ML-r²SCAN+rVV10 with HSE06 band edges gives Zr₂Ni(101)/GeS(100) (remark: this method failed a lab check) an electron barrier of 0.66 eV.
ML-r2SCAN gives a (1 0 1) slab of Pd₅PbP (P4/mmm) a surface energy of 1.17 J/m².
ML-RPBE predicts that a (0001) slab of YSn₄Te₂ (P3̄m1) has an adsorption energy of O by RPBE of 1.58 eV.
ML-r2SCAN gives a dilute S solute in In (I4/mmm) a heat of solution from its element of 0.11 eV.
ML-r2SCAN predicts that the V_Mn⁰ defect in TiMgMnGe (F4̄3m) (manganese-rich environment) has a formation energy of -0.12 eV.
an ML model of the study of a defect (r²SCAN, against HSE06's band edges) gives the Cu_Al defect in ZnAlAsSe (R3m) (remark: further charges may be stable) a defect's formation energy in mid-gap, under the growth that favours it of 1.26 eV.
ML-r2SCAN predicts that Hf₃NiAs₇ (Pnma) has a resistivity at 300 K of 56 μΩ cm.
ML-r²SCAN+rVV10 predicts that SnGe₃Te₄ (R3m) has a mean lattice thermal conductivity with one isotope of each element at 300 K by the Boltzmann equation in r2SCAN of 2.32 W/(m K).
ML-HSE06, on the structure from r²SCAN+U predicts that zinc metavanadate (ZnV₂O₆) (C2/m) has an electronic permittivity of 4.89.
ML-r²SCAN+U predicts that YCoNp2O8 (P-1) has a bulk modulus of 145 GPa.
ML-r2SCAN predicts that the Al–B antisite pair in Al₇BN₈ (Cm) (charge: 0) has an energy to exchange two nearby atoms of -0.92 eV.
ML-r2SCAN gives the Rb–P antisite pair in rubidium dihydrogen orthophosphate (RbH₂PO₄) (P2₁/m) (charge: 0) an energy to exchange two nearby atoms of 6.04 eV.